Machine-learning estimates, not calculations

TiC (Fm-3m), Ta(C) diffusing via V(C), rock-salt / estimated r2SCAN / energy barrier for diffusion (excluding formation): 5 eV
monoclinic HfO2, P_Hf-Li_i pair / ML-HSE06 / binding energy for E_F pinned at the host's own trapped hole's level: 0.53 eV
wurtzite GaN, single Fe atom replacing Ga and Te occupying one N site on neighbouring sites / estimated HSE06 / binding energy (positive if they attract) (Fe_Ga(-1) + Te_N(+1) → Fe_Ga–Te_N(0)): 1.11 eV
monoclinic ZrO2, nearest-neighbour pair of an extra N atom between lattice sites and the In_Zr substitutional defect / ML-predicted HSE06 / fixed-charge binding energy (q = +2): 1.22 eV
crystalline InGaZnO4, with Ga and Zn ordered in rows, Sn on Zn's site next to Y on Zn's site / ML-estimated HSE06 (remark: shallow levels aren't counted) / thermodynamic charge transition level (+3/+2) from the valence band: 2.73 eV
theta-Al2O3 (C2/m), K_i defect as a nearest neighbour of Si substituting for Al / estimated HSE06 / binding energy when E_F lies at the valence band's top: -0.41 eV
4H-SiC, B on C's site next to F on C's site / ML-HSE06 / binding energy (positive if they attract) (Fermi level at mid-gap): 1 eV
GaAs (F-43m), migration of interstitial manganese, zinc-blende, charge 0 / estimated HSE06 / migration energy: 0.43 eV
SiGe, interstitial Ni atom with charge +1, ordered zinc-blende / estimated r2SCAN / hopping barrier for long-range diffusion: 0.27 eV
bulk hexagonal BN, Si_B-C_i pair / ML-estimated HSE06 / binding energy (positive if they attract) (Si_B(+1) + C_i(+1) → Si_B–C_i(+2)): -0.76 eV
bixbyite In2O3 (Ia-3), sulfur on the oxygen site paired with a chromium interstitial / ML-HSE06 / binding energy associated with S_O(0) + Cr_i(+3) → S_O–Cr_i(+3): 0.07 eV
silicon, Sr at a site normally held by Si as a nearest neighbour of the Na_i defect / estimated HSE06 (remark: shallow levels aren't counted) / +2/+1 ionization level above the VBM: 0.03 eV